Output of a DFT surrogate for possibly hypothetical materials

ordered CdSn0.5Ge0.5P2(1-10) surface in P1 by ML-r²SCAN → surface energy 0.7 J/m²